# Neural-network predictions for possibly hypothetical materials (not calculations)

[ML-r2SCAN] CrRh5 [No. 191]: resistivity times mean free path along best axis = 5.54 ×10⁻¹⁶ Ω m²